{"formula": "tetragonal Pb2SbFeO6", "sg": "I4/m, no. 87", "xc": "ML-r2SCAN+U", "electron band mass [m₀]": 2.9}
{"formula": "SrTiGeO5", "sg": "C2/c", "case": "(001) surface", "xc": "ML-r2SCAN+rVV10", "surface formation energy [J/m2]": 1.25}